## TaNi5TeSe in Cmmm
ML-HSE06 results
predicted energy band gap: 0.00 eV

## Pb2IrO4 in P42/mbc
ML-PBEsol results
predicted energy band gap: 0.00 eV

## amorphous Co-O (19 at.% O, balance Co)
ML-r2SCAN results
remark: a learned potential made the glass
mass per unit volume: 7.97 g cm⁻³

## amorphous Mn59Al41 oxynitride with 50% N
ML-r2SCAN+rVV10 results
remark: a learned potential made the glass
mass per unit volume: 3.98 g cm⁻³

## KLiCrAsO4 in P21/c
ML-r2SCAN results
shear modulus G: 29.6 GPa

## interface of SrZr0.5Sn0.5O3 with YLuO3 on a (001) NaNbO3 substrate
an ML model of a dielectric-dependent hybrid+SOC results
remark: this method failed a lab check
valence band offset (SrZr0.5Sn0.5O3 relative to YLuO3): -1.20 eV

## Sc2MnB6 in Pbam
ML-r2SCAN results
predicted energy band gap: 0.00 eV

## amorphous silicon hafnium magnesium oxide (Si0.64Hf0.2Mg0.16O1.84)
ML-r2SCAN with HSE06's shift results
remark: a learned potential made the glass; this method failed a lab check
predicted E_Tauc: 6.29 eV